ML estimates for known or invented materials (not calculations).

Within ML-r2SCAN+rVV10 with HSE06 band edges, the Cu(111)/Mg-terminated KMgF3(001) (cubic perovskite type) interface is found to have an electron barrier of 4.87 eV.

Within ML-r2SCAN meta-GGA, FrSbB2O6 [Pmn21] is found to have a hole mass of 5.5 m_e.